At the ML-r2SCAN+rVV10 with HSE06 band edges level, the body-centered cubic Na(100)/monoclinic TaON(100) contact (remark: this method failed a lab check) shows a Schottky barrier Φ_p of 2.75 eV.
According to ML-r²SCAN, PtAgGa6 (space group P4/mmm, tetragonal) has an energy width ΔE of the hyperbolic window of 0.000 eV.
According to ML-PBEsol, SbHO2 (space group Pna21) has a net magnetization of 0.000 μB/atom.
According to ML-r²SCAN, Hf2ScC (space group R-3m) has a plasmonic figure of merit −ε′/ε″ at 633 nm of 0.06.
According to ML-r2SCAN+rVV10 with HSE06 band edges, the tetragonal LiOH(001)/orthorhombic LaYO3(100) interface has a CBO (film relative to the substrate) of -1.64 eV.
According to ML-r2SCAN+U, Sr11Ir4O24 (space group I41/a, tetragonal) has a density-of-states mass m_d* for holes of 11.9 mₑ.
According to ML-r²SCAN, Hf3Ga (space group Pm-3n, cubic) has a net magnetization of 0.000 μB/atom.
At the ML-r²SCAN level, MgCaB3 (space group Cmcm, orthorhombic) shows an electrical resistivity times electron mean free path (ρ·λ) for transport along the best axis of 9.5 ×10⁻¹⁶ Ω m².